A fitted model's guesses for real and hypothetical materials (not first-principles results):

Ba2P2S6 [P21/c], As dopant on a S site (As_S) by ML-r2SCAN+rVV10 with HSE06 band edges (remark: further charges may be stable) => (0/−) defect level above the top of the valence band 1.91 eV
ZnSiP2 [I-42d], Ca dopant on a Si site (Ca_Si) by ML-r2SCAN with HSE06 band edges (remark: further charges may be stable) => (0/−) defect level above the top of the valence band 0.41 eV